According to ML-DFT (r2SCAN), a (0001) slab of Mg2Sc3CrS8 (space group R-3m, #166) has an ionization energy of 5.10 eV.
At the ML-r2SCAN+rVV10 level, the (010) surface of AlSI (space group Pnnm) shows an ionization energy of 6.49 eV.